Surrogate-model predictions for known or invented materials (not calculations):

formula	symmetry	case	theory	remark	result
V6O7F5	C2	-	ML-r2SCAN+U	-	predicted VBM–CBM gap 0.27 eV
AsB2PS6(10-14) surface	No. 146	-	ML-r2SCAN+rVV10	-	VBM depth below vacuum 6.03 eV
silver thulium indium sulfide Ag2TmInS4	No. 59	-	ML-r2SCAN+rVV10	-	shear modulus 19.7 GPa
ScAlO3	Pnma	Sc migration by the vacancy mechanism, charge: 3, path: the easiest	ML-HSE06 on a learned potential's paths	-	migration energy ΔEm 3.42 eV
ordered BeZn0.5Cd4.5Te6(001) surface	No. 121	from the bulk band edges	ML-r2SCAN+rVV10	-	VBM depth below vacuum 5.23 eV
TiS contact to O-terminated diamond (110)	-	-	ML-r2SCAN with HSE06 band edges	this method failed a lab check	n-SBH 3.04 eV
CaGaSn2 intermetallic	No. 139	-	ML-DFT-r2SCAN	-	plasma energy ħω_p 5.97 eV
AsMo2O8Rb(001) surface	No. 12	-	ML-DFT-r2SCAN	-	VBM depth below vacuum 5.36 eV
MnNi5Pd13PtRh2	P1	-	ML-DFT-r2SCAN	-	shear modulus 66 GPa
Hf3Nb electrode on a-Al2O3, with 7 interfacial O atoms per nm²	-	-	ML-DFT-r2SCAN	a learned potential made the glass	work of separation with slabs frozen at the interface geometry 2.53 J m⁻²
InZr2HfN5	Cmc21	-	ML-DFT-r2SCAN	-	predicted VBM–CBM gap 1.06 eV
InTaO4 (−111) (wolframite structure) covered by Pd (001)	-	-	ML-r2SCAN+rVV10 with HSE06 band edges	-	n-SBH 2.49 eV